Output of a DFT surrogate for materials that may not exist (not first-principles results):

When the (10-12) face of hexagonal AlTa3O6 (#193) is calculated with ML-r2SCAN, the ionization energy is 4.13 eV.